Surrogate-model predictions

compound & symmetry & system & theory & result \\
\hline
quartz-type GeO2 & - & W atom occupying a Ge site paired with a missing O atom & surrogate HSE06 & complex binding energy for total charge +2 0.75 eV \\
zinc-blende GaAs & - & complex of a S_As substitution and a N interstitial & estimated HSE06 & binding energy for S_As(+1) + N_i(0) → S_As–N_i(+1) 0.24 eV \\
β-Ga2O3 & - & Ge_Ga-Cu_i complex & surrogate HSE06 & neutral-state association energy 0.77 eV \\
α-Al2O3 & - & complex of Na at a site normally held by Al and F at a site normally held by O at nearest-neighbour separation & ML-predicted HSE06 & complex binding energy for total charge +1 0.96 eV \\
2H-WS2 & - & K_i interstitial beside a missing sulfur atom & ML-estimated HSE06 & neutral-state association energy 1.32 eV \\
silicon & - & substitutional Cr on the Si site and an extra K atom between lattice sites on neighbouring sites & ML-estimated HSE06 & neutral complex dissociation energy 0.33 eV \\
4H-SiC & P63mc & nearest-neighbour pair of the Al-on-Si substitution and interstitial N & surrogate HSE06 & binding energy (positive if they attract) (between neutral defects) 1.83 eV \\
wurtzite GaN & - & Ti_Ga-W_Ga complex & estimated HSE06 & binding energy (attraction positive) for Ti_Ga(0) + W_Ga(0) → Ti_Ga–W_Ga(0) 0.46 eV \\